At the ML-r²SCAN shifted to the HSE06 gap level, ErZnAsO (P4/nmm) shows a refractive index at 589 nm (along c) of 3.12.

According to ML-r²SCAN+rVV10 shifted to the HSE06 gap, Br8Fr3Pt2Tl (P-1) has a refractive index at 589 nm (along c) of 2.10.

At the ML-r²SCAN+rVV10 shifted to the HSE06 gap level, C7H14ICsO6 (C2221) shows a refractive index at 589 nm (along c) of 1.63.

According to ML-r²SCAN+rVV10 shifted to the HSE06 gap, AsBaCaI (R3m) has a refractive index at 589 nm (along c) of 2.80.

According to ML-r²SCAN+rVV10 shifted to the HSE06 gap, Ag2Ba2HgPRbS9 (P-1) has a refractive index at 589 nm (along c) of 2.41.

At the ML-r²SCAN+rVV10 shifted to the HSE06 gap level, CuNaTe3Th (Cmcm) shows a refractive index at 589 nm (along c) of 3.57.

At the ML-r²SCAN+rVV10 shifted to the HSE06 gap level, B6C18Na12 (P-1) shows a refractive index at 589 nm (along c) of 2.40.

According to ML-r²SCAN shifted to the HSE06 gap, Mo2O8TlY (P4/nnc) has a refractive index at 589 nm (along c) of 2.15.

According to ML-r²SCAN shifted to the HSE06 gap with spin–orbit coupling, AgAl4BiGd4Hf2S18 (R3m) has a refractive index at 589 nm (along c) of 2.84.

According to ML-r²SCAN shifted to the HSE06 gap, CaHf4Na4O24Sr3Ta4 (Pc) has a refractive index at 589 nm (along c) of 2.03.

According to ML-r²SCAN+rVV10 shifted to the HSE06 gap, BrOPaSe (R3m) has a refractive index at 589 nm (along c) of 3.31.

According to ML-r²SCAN shifted to the HSE06 gap, La2S3 (P21/m) has a refractive index at 589 nm (along c) of 2.61.

At the ML-r²SCAN shifted to the HSE06 gap level, BeHg3Mg2S3Te3 (P21) shows a refractive index at 589 nm (along c) of 3.03.

According to ML-r²SCAN+U shifted to the HSE06 gap, CaIrNiO6 (P312) has a refractive index at 589 nm (along c) of 2.92.

At the ML-r²SCAN shifted to the HSE06 gap level, CdCsF4Fr (P2) shows a refractive index at 589 nm (along c) of 1.57.

At the ML-r²SCAN shifted to the HSE06 gap level, NaCa4(PO4)3 (I-42d) shows a refractive index at 589 nm (along c) of 1.65.

According to ML-r²SCAN shifted to the HSE06 gap, Cd8O4Po3Se (I-42d) has a refractive index at 589 nm (along c) of 2.93.

At the ML-r²SCAN+rVV10 shifted to the HSE06 gap level, Na3S4Ta (Fdd2) shows a refractive index at 589 nm (along c) of 2.24.

At the ML-r²SCAN shifted to the HSE06 gap level, Fr2CuHgF6 (I4/mmm) shows a refractive index at 589 nm (along c) of 1.68.

According to ML-r²SCAN+rVV10 shifted to the HSE06 gap, BrFN2Ti2 (Pmm2) has a refractive index at 589 nm (along c) of 2.36.

At the ML-r²SCAN+rVV10 shifted to the HSE06 gap level, Ca3O2(SO4) (P3121) shows a refractive index at 589 nm (along c) of 1.70.

According to ML-r²SCAN shifted to the HSE06 gap, NaSrTmF6 (P3) has a refractive index at 589 nm (along c) of 1.50.

At the ML-r²SCAN shifted to the HSE06 gap level, NaBa3SbO6 (R-3c) shows a refractive index at 589 nm (along c) of 1.91.

According to ML-r²SCAN+rVV10 shifted to the HSE06 gap, Ga2Te2Se (Ama2) has a refractive index at 589 nm (along c) of 3.21.